Estimates, from a fitted model

For each compound: ML-estimated energy gap [eV]; ML-estimated room-temperature thermal conductivity [W/(m K)]; ML-estimated microhardness [GPa]
CsEu₀.₉Cr₀.₁Br₃ | 2.76 0.67 0.66
Li₂HgBr₄ | 3.47 0.64 0.475
Cu₂ZnSnS₂.₁Se₁.₉ | 1.29 2.98 2.84
Zn₀.₉₆Ca₀.₀₄O | 3.28 14.6 4.71
CdSb₆Se₈I₄ | 1.50 0.56 0.75
Cu₀.₈₅Mn₀.₁₅BiSO | 1.00 0.85 1.97
GdNb₂BiO₈ [I4₁/amd] | 3.61 1.64 5.3
SrCa₂Mn₃N₄ | 1.00 4.82 6.8